Estimates from a network trained on simulations for materials that may not exist.

ML-HSE06 with spin-orbit coupling where it matters, over all directions predicts that triclinic ordered Mg0.5Cd1.5GaAgS4 in No. 2 has a mean electron mass of 0.229 electron masses.
ML-r2SCAN+rVV10 gives rhombohedral BaGeF6 (01-12) on a bcc Cr (111) substrate (remark: this method failed a lab check) a work of separation of 1.09 J/m².